compound, space group, method, result
Sc2OCu, Amm2, ML-r2SCAN, ρ × λ (best axis) 11.4 ×10⁻¹⁶ Ω m²
ScAsSi, Imma, ML-r2SCAN, cohesive energy E_c including the spin-orbit interaction 4.61 eV/atom